Calculated results with some random noise added

approximate DFT-HSE06 predicts that the Ga_Al–N_O center in sapphire (Al2O3) has a transition level above valence band (+2/+1) of 1.18 eV.
approximate DFT-HSE06 gives Al on Hf's site next to Y on Hf's site in monoclinic HfO2 (space group P21/c) (remark: the host may rearrange around Al_Hf–Y_Hf(0)) a transition level above valence band (0/-2) of 1.38 eV.